Surrogate-model predictions

surrogate HSE06 gives a Ge atom occupying a Si site paired with interstitial Mn in 4H-SiC (remark: shallow levels aren't counted) a +3/+2 level, VBM-referenced of 0.11 eV.
estimated HSE06 predicts that substitutional Si on the W site paired with B at a site normally held by W at nearest-neighbour distance in 2H-WS2 (P63/mmc) (remark: shallow levels aren't counted) has a transition level above valence band (-1/-2) of 0.66 eV.
ML-HSE06 predicts that substitutional Ge on the Cu sublattice beside substitutional Cu on the O sublattice in cuprite (Cu2O) has a binding energy (positive if they attract) (Fermi level at the valence band's top) of 0.16 eV.
surrogate HSE06 predicts that substitutional Al on the Hf site directly beside a single C atom replacing O in HfSiO4 (I41/amd) has a binding energy (Fermi level at the conduction band's bottom) of -0.71 eV.
surrogate HSE06 gives the nearest-neighbour configuration of B occupying one W site and a single Fe atom replacing W in 2H-WSe2 (remark: shallow levels aren't counted) an energy of the -2/-3 transition below the conduction band bottom of 0.2 eV.
ML-estimated HSE06 gives Te on O's site next to a vacancy of O in cubic CeO2 a binding energy for E_F pinned at mid-gap of 1.25 eV.
ML-predicted HSE06 gives Br on the Te site paired with F replacing a Te atom in cubic CdTe a complex binding energy with E_F at mid-gap of 0.02 eV.
surrogate HSE06 predicts that the 1NN complex of the Sr-on-Zn substitution with one Cu atom in an interstitial position in zinc-blende ZnTe has a stabilization energy of the pair in Sr_Zn(0) + Cu_i(-1) → Sr_Zn–Cu_i(-1) of 0.2 eV.
surrogate HSE06 predicts that Sb interstitial in the +3 charge state in wurtzite BeO has a migration barrier of 2.7 eV.
ML-HSE06 gives the 1NN complex of an extra Fe atom between lattice sites with Zr occupying one Ga site in wurtzite GaN (remark: shallow levels aren't counted) a transition level above valence band (+3/+2) of 0.39 eV.
estimated HSE06 gives the Ga-on-Ge substitution as a nearest neighbour of B occupying one Ge site in rutile GeO2 (P42/mnm) (remark: shallow levels aren't counted) a transition level above valence band (-1/-2) of 1.12 eV.
estimated r2SCAN predicts that interstitial H diffusion in LaAlO3 (R-3c) (rhombohedral, charge +1) has a long-range migration barrier of 0.5 eV.
ML-predicted HSE06 predicts that a complex of a N atom occupying a C site and interstitial F in cubic diamond (C) has an equilibrium binding energy at the valence band's top of 2.24 eV.
ML-estimated HSE06 gives a complex of a La_Zn substitution and a V_Zn vacancy in zinc-blende ZnS (remark: shallow levels aren't counted) a charge transition level (+1/-1) below the conduction band minimum of 2.7 eV.
ML-predicted HSE06 gives Mn on Zr's site next to interstitial F in monoclinic ZrO2 (remark: shallow levels aren't counted) a +1/0 level, VBM-referenced of 0.87 eV.
surrogate HSE06 gives a cobalt atom at an interstitial site beside gold on the silicon site in diamond cubic Si (Fd-3m) (remark: shallow levels aren't counted) a ε(+1/0) above the valence band maximum of 0.3 eV.